A fitted model's guesses for materials that may not exist (not calculations)

According to ML-r2SCAN, from the Fermi surface, Ni18Ge2Sb3As in R3 has a direction-averaged plasma frequency of 2.58 eV. At the ML-r2SCAN meta-GGA level, Cr1 Ir6 W5 in R-3m shows an ω_p of 4.33 eV. At the ML-r2SCAN meta-GGA level, Ag2 Sc4 Zn1 in R-3m shows an ω_p of 2.55 eV. At the ML-r2SCAN meta-GGA level, Ag1 Al1 Ca5 Pt4 Sr5 in I4/mcm shows an ω_p of 2.14 eV. At the ML-r2SCAN meta-GGA level, Hf1 O1 Sc2 in Cmmm shows an ω_p of 3.22 eV. According to ML-r2SCAN meta-GGA, Ca4 La1 O12 Sn3 in Pbam has an ω_p of 0.82 eV. At the ML-r2SCAN meta-GGA level, Au8 Bi2 Pd1 in Imma shows an ω_p of 4.44 eV. At the ML-r2SCAN meta-GGA level, B1 Ga2 Ir6 in P-6m2 shows an ω_p of 3.75 eV. At the ML-r2SCAN meta-GGA level, Ca1 In6 Pt1 Sr1 in P-3m1 shows an ω_p of 4.52 eV. According to ML-r2SCAN+rVV10, La2 Mg1 S3 Sb3 Sc1 in Cm has an ω_p of 3.40 eV. At the ML-r2SCAN meta-GGA level, Ir1 Ru1 Y2 in Fm-3m shows an ω_p of 6.54 eV. At the ML-r2SCAN meta-GGA level, B1 In1 Ti2 in P63/mmc shows an ω_p of 3.80 eV. According to ML-r2SCAN, from the Fermi surface, Hf1 N2 Ta1 in Pbcm has a direction-averaged plasma frequency of 3.89 eV. According to ML-r2SCAN meta-GGA, MgMoTi6 in P4/mmm has an ω_p of 2.51 eV. According to ML-r2SCAN meta-GGA, N2 Pt1 Y8 in C2/m has an ω_p of 1.82 eV. According to ML-r2SCAN meta-GGA, Al2 Pt1 Zr1 in Pnma has an ω_p of 1.70 eV.